Q: What does ML-r2SCAN with HSE06's shift give for TiO$_2$/Al$_2$O$_3$-doped HfO$_2$ glass (7.3 mol% TiO$_2$ and 3.6 mol% Al$_2$O$_3$) (remark: a learned potential made the glass; this method failed a lab check)?
A: The estimated Tauc gap energy E$_T$ is 4.49 eV.

Q: What does ML-r2SCAN with HSE06's shift give for P$_2$O$_5$-CaO glass (molar ratio 55:45) (remark: a learned potential made the glass; this method failed a lab check)?
A: The estimated Tauc gap energy E$_T$ is 7.34 eV.

Task: estimate the ML-r2SCAN with HSE06's shift result for Al$_2$O$_3$-La$_2$O$_3$-TiO$_2$-Y$_2$O$_3$ glass (molar ratio 33.3:23.3:33.3:10) (remark: a learned potential made the glass; this method failed a lab check).
Answer: estimated Tauc gap energy E$_T$ 4.68 eV

Q: What does ML-r2SCAN with HSE06's shift give for MgO-TeO$_2$ glass (molar ratio 52:48) (remark: a learned potential made the glass; this method failed a lab check)?
A: The estimated Tauc gap energy E$_T$ is 3.88 eV.

Q: What does ML-r2SCAN with HSE06's shift give for La$_2$O$_3$-doped HfO$_2$ glass (5.8 mol% La$_2$O$_3$) (remark: a learned potential made the glass; this method failed a lab check)?
A: The estimated Tauc gap energy E$_T$ is 5.50 eV.

Q: What does ML-r2SCAN with HSE06's shift give for Bi$_2$O$_3$-ZrO$_2$ glass (molar ratio 39.9:60.1) (remark: a learned potential made the glass; this method failed a lab check)?
A: The estimated Tauc gap energy E$_T$ is 3.47 eV.

Q: What does ML-r2SCAN with HSE06's shift give for amorphous Fe86Al7Si7 oxynitride with 6% N (remark: a learned potential made the glass; this method failed a lab check)?
A: The estimated Tauc gap energy E$_T$ is 3.74 eV.

Task: estimate the ML-r2SCAN with HSE06's shift result for amorphous Ge5Se49S46 (remark: a learned potential made the glass; this method failed a lab check).
Answer: estimated Tauc gap energy E$_T$ 1.85 eV

Task: estimate the ML-r2SCAN with HSE06's shift result for In$_2$O$_3$-ZnO-SiO$_2$ glass (molar ratio 25:50:25) (remark: a learned potential made the glass; this method failed a lab check).
Answer: estimated Tauc gap energy E$_T$ 2.64 eV

Q: What does ML-r2SCAN with HSE06's shift give for Te$_{29}$Sb$_{26}$Se$_{25}$As$_{20}$ glass (remark: a learned potential made the glass; this method failed a lab check)?
A: The estimated Tauc gap energy E$_T$ is 0.89 eV.

Task: estimate the ML-r2SCAN with HSE06's shift result for As$_{74}$Sb$_{26}$ glass (remark: a learned potential made the glass; this method failed a lab check).
Answer: estimated Tauc gap energy E$_T$ 0.58 eV

Task: estimate the ML-r2SCAN with HSE06's shift result for Al$_2$O$_3$-GeO$_2$-ZrO$_2$-B$_2$O$_3$ glass (molar ratio 23:35.5:32.9:8.6) (remark: a learned potential made the glass; this method failed a lab check).
Answer: estimated Tauc gap energy E$_T$ 5.36 eV

Q: What does ML-r2SCAN with HSE06's shift give for Bi$_2$O$_3$-doped TiO$_2$ glass (7.5 mol% Bi$_2$O$_3$) (remark: a learned potential made the glass; this method failed a lab check)?
A: The estimated Tauc gap energy E$_T$ is 3.80 eV.

Q: What does ML-r2SCAN with HSE06's shift give for amorphous Bi55Ba32B13 oxide (remark: a learned potential made the glass; this method failed a lab check)?
A: The estimated Tauc gap energy E$_T$ is 3.19 eV.

Q: What does ML-r2SCAN with HSE06's shift give for amorphous Hf54Sc33Fe13 oxynitride with 31% N (remark: a learned potential made the glass; this method failed a lab check)?
A: The estimated Tauc gap energy E$_T$ is 3.43 eV.

Task: estimate the ML-r2SCAN with HSE06's shift result for Al$_2$O$_3$-doped SnO$_2$ glass (7.5 mol% Al$_2$O$_3$) (remark: a learned potential made the glass; this method failed a lab check).
Answer: estimated Tauc gap energy E$_T$ 2.37 eV

Task: estimate the ML-r2SCAN with HSE06's shift result for TiO$_2$-SiO$_2$-ZrO$_2$-La$_2$O$_3$ glass (molar ratio 69.8:12.7:11.6:5.8) (remark: a learned potential made the glass; this method failed a lab check).
Answer: estimated Tauc gap energy E$_T$ 4.21 eV

Q: What does ML-r2SCAN with HSE06's shift give for ZrO$_2$-Sc$_2$O$_3$-Ta$_2$O$_5$ glass (molar ratio 56.1:27.3:16.5) (remark: a learned potential made the glass; this method failed a lab check)?
A: The estimated Tauc gap energy E$_T$ is 4.95 eV.

Q: What does ML-r2SCAN with HSE06's shift give for Al$_{0.49}$Si$_{0.31}$B$_{0.2}$O$_{0.63}$N$_{0.68}$ glass (remark: a learned potential made the glass; this method failed a lab check)?
A: The estimated Tauc gap energy E$_T$ is 4.92 eV.

Q: What does ML-r2SCAN with HSE06's shift give for As$_{33}$Se$_{29}$Ge$_{24}$S$_{14}$ glass (remark: a learned potential made the glass; this method failed a lab check)?
A: The estimated Tauc gap energy E$_T$ is 1.25 eV.

Q: What does ML-r2SCAN with HSE06's shift give for Lu$_{0.48}$Ge$_{0.43}$Si$_{0.09}$O$_{1.58}$N$_{0.12}$ glass (remark: a learned potential made the glass; this method failed a lab check)?
A: The estimated Tauc gap energy E$_T$ is 4.43 eV.

Task: estimate the ML-r2SCAN with HSE06's shift result for amorphous Mo64Al36 oxide (remark: a learned potential made the glass; this method failed a lab check).
Answer: estimated Tauc gap energy E$_T$ 4.12 eV

Q: What does ML-r2SCAN with HSE06's shift give for amorphous Zr73Ta15Al12 oxide (remark: a learned potential made the glass; this method failed a lab check)?
A: The estimated Tauc gap energy E$_T$ is 4.99 eV.

Q: What does ML-r2SCAN with HSE06's shift give for Te$_{47}$Se$_{29}$As$_{24}$ glass (remark: a learned potential made the glass; this method failed a lab check)?
A: The estimated Tauc gap energy E$_T$ is 0.82 eV.